# Approximate values from a learned model for possibly hypothetical materials

film of CuZn(110) on Sn-terminated 211 MAX-structured Zr2SnC(0001)
functional: ML-r2SCAN+rVV10
remark: this method failed a lab check
work of separation: 2.20 J/m²

CaRhCu(110) slab in Imma
functional: ML-DFT-r2SCAN
surface energy: 1.31 J/m2

K2Ca3La4ZnO11(-111) slab in P-1
functional: ML-DFT-r2SCAN
surface energy: 0.68 J/m2

Zn2CdTeS2 in Cmc21
functional: ML-r2SCAN+rVV10
hole mass: 0.82 m_e